Properties predicted by machine learning for known or invented materials:

ML-HSE06 with spin–orbit coupling gives the junction between InxGa1−xAs (x = 0.375) and InxAl1−xP (x = 0.3125), strained to InP (001) (remark: this method failed a lab check) a conduction-band edge of In0.3125Al0.6875P above that of In0.375Ga0.625As of 0.50 eV.
ML-HSE06 with spin–orbit coupling predicts that the junction between In0.1875Ga0.8125As0.6875Sb0.3125 and AlP1−xSbx (x = 0.5625), strained to In0.75Ga0.25P (001) (remark: this method failed a lab check) has a conduction-band edge of AlP0.4375Sb0.5625 above that of In0.1875Ga0.8125As0.6875Sb0.3125 of 0.28 eV.
ML-HSE06 with spin–orbit coupling predicts that the junction between GaAs and Si1−xGex (x = 0.0625), strained to Si (110) (remark: this method failed a lab check) has a conduction-band edge of Si0.9375Ge0.0625 above that of GaAs of -0.29 eV.
ML-HSE06 with spin–orbit coupling gives the junction between Ge1−xSnx (x = 0.125) and Si0.34375Ge0.5625Sn0.09375, strained to Si0.03Ge0.97 (001) (remark: this method failed a lab check) a conduction-band edge of Si0.34375Ge0.5625Sn0.09375 above that of Ge0.875Sn0.125 of 0.07 eV.